Task: estimate the ML-r2SCAN result for Au2MnSnS4 (I-4).
Answer: phonon band center 172 cm⁻¹

Q: What does ML-HSE06 + SOC give for the junction between InAs1−xPx (x = 0.5625) and Al0.5Ga0.5As0.25Sb0.75, coherently strained to (110)-oriented InP?
A: The predicted band gap Eg of InAs0.4375P0.5625 is 0.9 eV.

Q: What does ML-r²SCAN shifted to the HSE06 gap give for La2Ba(SO4)2(TeO3)2 (P-1)?
A: The direct absorption onset at α = 1 μm⁻¹ is 5.9 eV.

Task: estimate the ML-r²SCAN+U result for Ac2AlVO6 (P21/c).
Answer: phonon band center 333 cm⁻¹

Task: estimate the ML-r2SCAN result for La3Ni2Sc7 (R-3m).
Answer: solar absorptance of an opaque sample 39 %

Q: What does ML-r2SCAN give for Pd6InSb2 (C2/m)?
A: The bandgap calculated with spin–orbit coupling (SOC) is 0.0 eV.

Task: estimate the ML-r2SCAN result for Ti3SiS (Cmcm).
Answer: elastic tensor component C44 89 GPa

Q: What does ML-r2SCAN give for ZnSnTeO6 (P4_2nm)?
A: The in-plane (ab) hole effective mass is 1.8 m₀.

Task: estimate the ML-r2SCAN result for CrRu2Pt (I-4m2).
Answer: mean atomic volume 14 Å³ per atom

Task: estimate the ML-r2SCAN result for K5Sr3Nb4Mo4O24 (C2).
Answer: Young modulus 281 GPa

Q: What does ML-r2SCAN give for Y6C2PSe3 (C2/m)?
A: The bandwidth of hyperbolic dispersion is 0.00 eV.

Q: What does ML-r²SCAN+rVV10 give for amorphous Ga2O3-ZnO (molar ratio 86.9:13.1) (remark: a learned potential made the glass)?
A: The average cation CN is 4.6.

Task: estimate the ML-r²SCAN+rVV10 result for the SrN6 (001)/NaBr (100) interface, coincidence cell 2.
Answer: interface dipole 0.6 eV

Task: estimate the ML-r2SCAN result for SrGaIrO6 (P-31c).
Answer: magnetic moment per atom 0.02 Bohr magnetons per atom

Task: estimate the ML-r2SCAN result for SrInSiO6 (P-31c).
Answer: mean atomic volume 13 Å³ per atom

Q: What does ML-r2SCAN give for Ca7La7Co6 (P-4n2)?
A: The formation energy with SOC is 0.0 eV per atom.

Task: estimate the ML-r2SCAN result for CaTaTeO6 (P-31c).
Answer: maximum plasma energy ħω_p 1.9 eV

Q: What does ML-r2SCAN give for Al7V7ZnAg (Amm2)?
A: The minimum Drude plasma frequency over polarization directions is 1.6 eV.

Q: What does ML-r2SCAN give for CrPt14P (Pmmm)?
A: The maximum local moment m_max is 2.9 μ_B.

Task: estimate the ML-r2SCAN result for CoAuZnAl (F-43m).
Answer: bandgap calculated with spin–orbit coupling (SOC) 0.0 eV

Q: What does ML-r2SCAN give for AuPb5Se8 (F-43m)?
A: The bulk modulus is 51 GPa.

Task: estimate the ML-r²SCAN+U and HSE06 result for NbVGaPO4F4 (Pm).
Answer: strongest infrared line wavenumber 912 cm⁻¹

Task: estimate the ML-r²SCAN+rVV10 result for Ba2Sr2CaZn (P4/nmm) (remark: probably metallic, and in good metals electrons carry most of the heat).
Answer: lower limit of lattice thermal conductivity 0.26 W/m·K

Q: What does ML-r²SCAN+rVV10 give for the Yb (111)/TiN (100) interface?
A: The contact potential Vc is 0.0 eV.